ML-r2SCAN with HSE06 band edges predicts that Se on Ga's site in Li2GaBSe4 [I-4] (remark: further charges may be stable) has a (1+/0) charge transition level above the VBM of 1.06 eV.
ML-r2SCAN+rVV10 predicts that glassy Nb₀.₇₂La₀.₂₈Ox (remark: a learned potential made the glass) has a dens. of 5.03 g/cm3.
ML-r2SCAN and r2SCAN+rVV10 predicts that BiNbF₁₀ [P1̄, triclinic] has an ε(0) of 6.30.
ML-r2SCAN gives CaBiO(CO₃)F [Pca2₁, orthorhombic] an E_f of -2.27 eV per atom.
ML-r2SCAN predicts that ordered RbBa₀.₅Ca₀.₅NF₆ [P2₁, monoclinic] has an estimated band gap of 3.65 eV.
ML-r2SCAN+rVV10 with HSE06 band edges predicts that Si-terminated X1 oxyorthosilicate-type La₂SiO₅(010) with a CuPd(110) overlayer has an Ec − EF at the interface of 2.69 eV.
ML-r2SCAN gives Fe₂IrBe [Imma, orthorhombic] a shear modulus of 93 GPa.
ML-r2SCAN+rVV10 predicts that As and Ga on each other's sites in Ga8As7P [F-43m] (charge: 0) has a formation energy of a pair of neighbouring anti-site defects of 2.68 eV.
ML-HSE06 gives the (101) surface of Cd3VO5(OH)3 [P21/m] (from the bulk band edges) a VBM depth below vacuum of 7.30 eV.
ML-r2SCAN gives Ta₅Nb₃Ga₃Pd₃C₂ [P3̄m1, trigonal] an electron-phonon resistivity at 300 K of 82 μΩ·cm.
ML-HSEsol gives MgB2P2S [Pmn21] an estimated band gap of 1.93 eV.
ML-r2SCAN+rVV10 gives a dilute Sn solute in Sb [R-3m] a ΔH_sol (elemental solute reference) of 0.05 eV.